Approximate values from a learned model for possibly hypothetical materials:

We ran ML-r2SCAN+rVV10 on TlYCuCl5 (space group C2/c) and found that its ΔEf is -1.78 eV/atom.

We ran ML-DFT (r2SCAN) on Al3Ge5Sb16Te8Zr6 (space group #160) and found that its ΔEf is -0.44 eV/atom.